The following values are all machine-learning estimates of the named functional's results, rather than calculations or measurements. Some random noise has been added.

Result for a defect pair in bulk 2H-WS2 with substitutional F on the S site next to substitutional Au on the W site, surrogate HSE06 level, defect binding energy (pair and separate parts all uncharged, positive means bound): about 2.14 eV.
Note on TiAl(101) in contact with CaO(001) (rock salt structure) across an interface containing C at a coverage of 0.60 ML (remark: not checked against measurements): impurity-modified work of separation with surrogate r2SCAN is 0.8 J/m2.
The interstitial binding energy (relative to the existing neutral cluster and a distant neutral interstitial, positive if bound) obtained with surrogate HSE06 for the complex formed when a single Zr interstitial joins the C2V complex in silicon is 4.8 eV.
Next is Ti on the Ge sublattice paired with the Ni_i defect at nearest-neighbour distance in germanium, where surrogate HSE06 puts the binding energy (neutral pair relative to its separate neutral parts, positive if bound) at about 1.84 eV.
For an interstitial H atom at the interface of Si(111) with an overlayer of Lu (hcp) (remark: an idealized interface), the dopant segregation energy (best interface site relative to the semiconductor interior, negative if the interface is preferred) at the surrogate r2SCAN level of theory is about -1.4 eV.
Note on Ti at an interstitial site at an interface site in the Gd3Si5 (AlB2 type with ordered vacancies)/Ge(110) stack (remark: an idealized interface): dopant segregation energy (best interface site relative to the semiconductor interior, negative if the interface is preferred) with surrogate r2SCAN is -2.6 eV.
Checked the surrogate HSE06 neutral-pair binding energy (positive when the pair is more stable than its separate neutral parts) for one Sr atom in place of a host Ge atom with Nb on a host lattice site as its nearest neighbour in Ge and got about 3.1 eV.
The entry for La occupying one Ge site next to an empty Ge lattice site in quartz-type GeO2 records the surrogate HSE06 neutral-pair binding energy as 4.03 eV.
Turning to amorphous La0.9Ga0.1O1.5 on SiGe(001) with Se occupying one Si site at the interface (remark: an idealized interface; a learned potential made the glass), the surrogate r2SCAN segregation energy amounts to -0.7 eV.
Using surrogate HSE06, we find that the neutral binding energy (referenced to the two isolated neutral defects, positive if pairing is favoured) for a pair of adjacent defects in zircon, ZrSiO4 comprising Pt at an interstitial site and the Ru_i defect is 1.2 eV.
System: an interface holding 8.4 atoms of Si per square nanometre between Ru(0001) and PbO(001) (litharge structure) (remark: not checked against measurements); functional: surrogate r2SCAN; relaxed adhesion energy (work per area to split the interface, minimized over which surface keeps the impurity): 0.1 J/m².
Q: What is the surrogate r2SCAN segregation energy (final minus initial energy as the dopant leaves the semiconductor interior for the best interface site) for the Ti interstitial at the buried interface of TiGe2 (C54)-covered Si(111) (remark: an idealized interface)? A: -0.93 eV.
Density functional theory with surrogate r2SCAN+rVV10 puts the interfacial work of separation for LaGaO3(120) (orthorhombic perovskite structure) coated with Sn(100), with 1.25 ML of F at the boundary (remark: this method failed a lab check: a work of adhesion's change between two substrates) at 1.2 J/m2.
[surrogate r2SCAN] The bulk-to-interface segregation energy for Mg on the Ge sublattice at the interface that Ge(001) forms with Ti5Ge3 (Mn5Si3 type) (remark: an idealized interface) is -1.5 eV.
Our surrogate HSE06 estimate of the defect-pair binding energy for the 1NN complex of one Au atom in an interstitial position with one Fe atom in an interstitial position in hafnon, HfSiO4 (remark: all defects neutral) is 2.35 eV.
With surrogate r2SCAN+rVV10, the interfacial work of separation (both surfaces relaxed, impurity retained by the one that binds it more strongly) for Mo(110)/rock salt-type TiN(110) with 0.55 ML of S between film and substrate (remark: this method has passed no lab check, and failed one on pairs that react) is 1.93 J/m².
The entry for Cu(111) on Sc-ended aluminium diboride-type ScB2(0001) with a sheet density of 3.9e14 Cr atoms per cm² trapped beneath the film (remark: this method has passed no lab check, and failed one on pairs that react) records the surrogate r2SCAN+rVV10 work of separation as 3.1 J/m².
Checked the surrogate r2SCAN work of separation after relaxation for Cu(111) on Ti-ended Ti2SC(0001) (211 MAX structure) with S at an areal density of 11.3 nm^-2 trapped beneath the film (remark: not checked against measurements) and got about 1.43 J/m².
